Estimates, from a fitted model

# ML-estimated energy gap [eV]; ML-estimated heat of formation [eV/atom]; ML-estimated atomic volume [Å³]
MgBaH4 | 3.51 -0.48 13.7
AgBiS1.05Se0.95 | 0.64 -0.28 24
Cu2ReNCl2O3 | 2.85 -0.9 19.3
Hg0.7Cd0.3H3C2SN3Cl2 [P21/c, #14] | 3.55 -0.17 15.5
GeAs2Se3 | 1.47 -0.19 25
CsPbBr1.84Cl1.16 | 2.54 -1.5 37
HgSmGeO4 | 3.43 -2.3 14.7
Mg3N0.8P1.2 | 1.56 -0.9 15.7